Surrogate-model predictions

We ran estimated HSE06 on a complex of substitutional Be on the B site and Sc at a site normally held by B at nearest-neighbour separation in h-BN (P63/mmc) and found that its energy lowering upon pairing, Be_B(-1) + Sc_B(0) → Be_B–Sc_B(-1) is 0.09 eV.
We ran ML-HSE06 on substitutional Mn on the Hf site as a nearest neighbour of a single Y atom replacing Hf in monoclinic HfO2 and found that its binding energy, neutral complex from neutral partners is 1.02 eV.
When interstitial Be next to interstitial H in wurtzite GaN (P63mc) is calculated with estimated HSE06, the charge-neutral pair binding energy is 2.79 eV.
We ran ML-estimated HSE06 on the S_O-Si_O pair in wurtzite BeO and found that its complex binding energy with E_F at the valence band's top is -2.82 eV.
We ran ML-predicted HSE06 on the K_Si substitutional defect immediately neighbouring F substituting for O in alpha-quartz SiO2 (P3221) and found that its pair binding energy at total charge +2 is 1.56 eV.
We ran ML-predicted HSE06 on a nearest-neighbor pair of Na at an Al site and C substituting for O in θ-Al2O3 and found that its binding energy (positive if they attract) (between neutral defects) is 5.2 eV.
We ran ML-estimated HSE06 on Cd in place of one Zr atom paired with a La_Zr substitution in Hf0.5Zr0.5O2 in hafnia's polar orthorhombic form, with Hf and Zr in alternate (001) planes and found that its charge-neutral pair binding energy is 0.79 eV.
We ran ML-estimated HSE06 on the 1NN complex of a single B atom replacing Si with a single N interstitial in zinc-blende SiGe (F-43m) (an ordered alloy) and found that its binding energy (positive if they attract) (B_Si(-1) + N_i(+1) → B_Si–N_i(0)) is 0.94 eV.
When Be on Si's site next to interstitial O in diamond cubic Si (Fd-3m) is calculated with ML-estimated HSE06, the Fermi-level-dependent binding energy at the valence band's top is 0.7 eV.
When scandium substituting for silicon beside a bismuth atom occupying a silicon site in 4H-SiC (P63mc) is calculated with estimated HSE06, the binding energy associated with Bi_Si(+1) + Sc_Si(-1) → Bi_Si–Sc_Si(0) is 0.43 eV.
When the Se_P-Cl_i complex in zinc-blende GaP is calculated with ML-estimated HSE06, the charge-conserving binding energy for Se_P(+1) + Cl_i(+1) → Se_P–Cl_i(+2) is -0.33 eV.
When Mn on La's site next to S on O's site in hexagonal La2O3 (P-3m1) is calculated with ML-HSE06, the pair binding energy at total charge +6 is 1.48 eV.